At the ML-hybrid DFT (HSE06) level, monoclinic ordered In₀.₂₅Ga₀.₇₅N [P2/m] shows an estimated Eg of 2.12 eV. According to ML-hybrid DFT (HSE06), monoclinic PuO(OH) [P2₁/m] has an estimated Eg of 2.90 eV. According to ML-hybrid DFT (HSE06), hexagonal La₂Cu₂SbAs [P6̄m2] has an estimated Eg of 0.00 eV. At the ML-hybrid DFT (HSE06) level, rhombohedral LaAg₈Al₇O₁₆ [R3̄m] shows an estimated Eg of 2.67 eV. According to ML-hybrid DFT (HSE06), orthorhombic LaGd₂In₃O₉ [Pnma] has an estimated Eg of 3.98 eV. According to ML-hybrid DFT (HSE06), Ho5SbTe5 [C2/m] (remark: 4f levels left out) has an estimated Eg of 0.00 eV. At the ML-hybrid DFT (HSE06) level, orthorhombic Fr₅HBr₄ [Immm] shows an estimated Eg of 3.62 eV. According to ML-DD-r2SCANH with spin-orbit coupling, orthorhombic Pb₂OSe [Amm2] has an estimated Eg of 1.37 eV.